A fitted model's guesses for real and hypothetical materials:

Mo₂PoMnSi (R3m) by ML-HSE06 => estimated band gap 0.00 eV
Cu₂ZnGeSe₄(001)/MgTe₂(100) stack by ML-r²SCAN+rVV10 (remark: this method failed a lab check) => ideal work of separation 0.42 J m⁻²
Mn (P4₁32), dilute Pt impurity by ML-r²SCAN => enthalpy of dissolution of the solute from its elemental form -1.30 eV
AuRa₂Ba (Cmcm) by ML-r²SCAN+rVV10 => Drude plasma energy ħΩ_p 2.12 eV